Estimates from a network trained on simulations for known or invented materials (not calculations):

- In<sub>0.0625</sub>Al<sub>0.9375</sub>As<sub>0.3125</sub>P<sub>0.6875</sub>–In<sub>0.6875</sub>Al<sub>0.3125</sub>P heterointerface grown on GaAs<sub>0.8125</sub>P<sub>0.1875</sub>(001): ML-HSE06 + spin-orbit coupling predicted band gap E<sub>g</sub> of the first layer 1.99 eV
- Pt<sub>3</sub>InSb [Cmcm]: ML-r2SCAN electronic DOS g(E<sub>F</sub>) 0.360 per eV per atom
- Ga<sub>5</sub>Sb<sub>4</sub>P<sub>6</sub>W<sub>5</sub> [P4/mmm]: ML-r2SCAN reflectance at a wavelength of 633 nm 48.8 %
- Sr<sub>3</sub>In<sub>9</sub>Al<sub>2</sub> [Immm]: ML-r2SCAN imaginary dielectric function ε<sub>2</sub> (interband only) at 2 eV 26.6
- Ba<sub>8</sub>TaNb<sub>7</sub>O<sub>24</sub>(O<sub>2</sub>)<sub>4</sub> [P1]: ML-r2SCAN calculated density 5.27 g/cm3
- SrY2AgAu2Ba3 [Cm]: ML-r2SCAN imaginary dielectric function ε<sub>2</sub> (interband only) at 1.25 eV 22.8
- Li<sub>2</sub>SrAs<sub>2</sub>O<sub>7</sub> [P1]: ML-r2SCAN+U shifted to the HSE06 gap refractive index in the long-wavelength limit 1.66
- CaCd<sub>2</sub>AgCl<sub>8</sub> [P3m1]: ML-r2SCAN+rVV10 A^U 1.86
- CsCdCrCl6 [P-31c]: ML-r2SCAN+U+rVV10 E(VB) − E(VB−1) in the spin channel of the valence-band maximum 0.000 eV
- RbNb5Ge3B6 [Pm-3m]: ML-r2SCAN Poisson's ratio σ 0.228
- TaZn2 [Fd-3m]: ML-r2SCAN real part ε<sub>1</sub> of the complex permittivity for 633 nm light -1.1
- LaYMg<sub>2</sub>Co<sub>2</sub> [I4mm]: ML-r2SCAN spin-orbit-corrected formation energy per atom 0.03 eV per atom
- Na<sub>2</sub>Mg<sub>2</sub>(SO<sub>4</sub>)<sub>3</sub> [Pbcn]: ML-r2SCAN hole density-of-states effective mass 9.8 m_e
- Mg4W2AgAu [R-3m]: ML-r2SCAN Young's modulus E 136 GPa
- SeZnO [P3m1]: ML-r2SCAN magnetization M 0.000 μB/atom
- RbTlSc<sub>2</sub>S<sub>4</sub> [P-6m2]: ML-r2SCAN hole eff. mass (c direction) 0.58 m_e